Im-3m Ta(110) on Pnma SrIn2O4(001) / ML-r2SCAN+rVV10 with HSE06 band edges (remark: this method failed a lab check) / electron barrier -0.14 eV
film of Os(0001) on YN(100) / ML-r2SCAN+rVV10 with HSE06 band edges (remark: this method failed a lab check) / electron barrier -0.01 eV
film of ScB$_{12}$(110) on Li$_2$O(111) / ML-r2SCAN+rVV10 with HSE06 band edges (remark: this method failed a lab check) / electron barrier 3.08 eV
I4/mcm Zr2Si(001) on P42/mnm TiO2(100) / ML-r2SCAN+rVV10 with HSE06 band edges (remark: this method failed a lab check) / electron barrier 0.46 eV
film of PdGa(100) on orthorhombic BiVO$_4$(010) / ML-r2SCAN+rVV10 with HSE06 band edges (remark: this method failed a lab check) / electron barrier 0.40 eV
Cmcm Hf3AlN(021) on P4/nmm PbBrF(001), fit 2 / ML-r2SCAN+rVV10 with HSE06 band edges (remark: this method failed a lab check) / electron barrier 0.40 eV
P21/m Ta2Se3(10-1) on F-43m AlAs(110) / ML-r2SCAN+rVV10 with HSE06 band edges (remark: this method failed a lab check) / electron barrier 0.99 eV
film of Cr(110) on GeS(100) / ML-r2SCAN+rVV10 with HSE06 band edges (remark: this method failed a lab check) / electron barrier 0.57 eV
Co2Si (001)/LiCoO2 (0001) interface / ML-r2SCAN+rVV10 with HSE06 band edges (remark: this method failed a lab check) / electron barrier 2.23 eV
film of Pt$_2$Si$_3$(0001) on Ba$_2$ZnAs$_2$(010) / ML-r2SCAN+rVV10 with HSE06 band edges (remark: this method failed a lab check) / electron barrier 0.43 eV
film of hexagonal C(0001) on InN(10$\bar{1}$0), coincidence cell 3 / ML-r2SCAN+rVV10 with HSE06 band edges (remark: this method failed a lab check) / electron barrier -0.35 eV
film of Be(0001) on Y$_2$SiO$_5$(10$\bar{1}$) / ML-r2SCAN+rVV10 with HSE06 band edges (remark: this method failed a lab check) / electron barrier 2.29 eV
Fm-3m Au(111) on I4/mcm TlSe(110), fit 3 / ML-r2SCAN+rVV10 with HSE06 band edges (remark: this method failed a lab check) / electron barrier 0.27 eV
film of Ag(111) on Sr$_3$As$_4$(010) / ML-r2SCAN+rVV10 with HSE06 band edges (remark: this method failed a lab check) / electron barrier 0.39 eV
film of V$_3$B$_4$(001) on Sb$_2$Te$_2$Se(0001) / ML-r2SCAN+rVV10 with HSE06 band edges (remark: this method failed a lab check) / electron barrier -0.31 eV
film of BaMoO$_3$(110) on K$_2$SO$_4$(001) / ML-r2SCAN+rVV10 with HSE06 band edges (remark: this method failed a lab check) / electron barrier 2.42 eV
Pm-3m ScPt3(100) on Pnma YF3(010) / ML-r2SCAN+rVV10 with HSE06 band edges (remark: this method failed a lab check) / electron barrier 3.58 eV
Im-3m Nb(110) on I41/amd TbPO4(110) / ML-r2SCAN+rVV10 with HSE06 band edges (remark: this method failed a lab check; 4f levels left out) / electron barrier 2.69 eV
film of RuAl(110) on Bi$_2$O$_2$Te(101) / ML-r2SCAN+rVV10 with HSE06 band edges (remark: this method failed a lab check) / electron barrier -0.52 eV
film of Au(111) on tetragonal BaTiO$_3$(100) / ML-r2SCAN+rVV10 with HSE06 band edges (remark: this method failed a lab check) / electron barrier 0.46 eV
film of Zr(0001) on InNbO$_4$(010) / ML-r2SCAN+rVV10 with HSE06 band edges (remark: this method failed a lab check) / electron barrier 0.65 eV
film of hexagonal C(0001) on BAs(110) / ML-r2SCAN+rVV10 with HSE06 band edges (remark: this method failed a lab check) / electron barrier 1.05 eV
film of AlB$_2$(10$\bar{1}$2) on hexagonal CdS(11$\bar{2}$0) / ML-r2SCAN+rVV10 with HSE06 band edges (remark: this method failed a lab check) / electron barrier 0.07 eV
film of Au(111) on LaNbO$_4$(110) / ML-r2SCAN+rVV10 with HSE06 band edges (remark: this method failed a lab check) / electron barrier 3.47 eV